Surrogate-model predictions

Calculations on As on S's site next to a vacancy of W in 2H-WS2 [P63/mmc] with ML-HSE06 yield a pair binding energy (energy released on pairing) for Fermi level in the middle of the gap of 0.75 eV.